Estimates, from a fitted model

# ML-estimated lattice thermal conductivity [W/(m K)]; ML-estimated formation energy [eV per atom]
S0.3Te0.7 is 1.33 0.00
SrMnP2 is 5.1 -0.9
CrGeCu2 is 2.61 -0.04
R-3m K1.44Rb1.56Sb2Au3 is 0.54 -0.42
MgTi(NiP)2 is 5.4 -0.9
SnCoI is 2.25 -0.24
Ca0.98Fe4Sb11.93Bi0.15 is 1.52 -0.18
Rb3Al7Ga2P10 is 3.38 -0.72
BiGeTe3 is 0.73 -0.18
Pb0.96Eu0.04Te is 1.71 -0.42
In2SnCl is 1.45 -0.47
P63/mcm Hf5GaSc3 is 4.84 -0.26
YbZn2O2 is 4.13 -2.0
W5Si1.5B1.5 is 12.1 -0.25
Se0.6Bi2Cu0.01S2.4 is 0.92 -0.31
P4/nmm Nd0.25Au0.75Ni0.72Bi2.14 is 0.96 -0.21
Rb7ZrAs4 is 0.50 -0.66
Nb0.7614Ta0.0486CoSe is 3.92 -0.58
ScIrSn is 4.87 -0.9
ZnSi2As2 is 15.8 -0.22
Ca5In2O6 is 4.72 -2.7
K8SnAs4 is 0.56 -0.57
V0.95Ni0.05Fe1.05Sb is 7.3 -0.22
Cr0.08Mn0.92P is 9.6 -0.53
R-3 GeSbS3 is 1.59 -0.34
Ba3Si2Sb4 is 1.29 -0.80
SrNi6La6Se16 is 1.23 -1.4
CaTlPdCl5 is 0.79 -1.6
K0.01Bi2S2.98O0.02 is 0.98 -0.31
P-3m1 NbBeS is 19.8 -0.9
Ge0.13Sb2Te0.87Ru is 1.29 -0.28
Ag2HgGeSe4 is 0.233 -0.23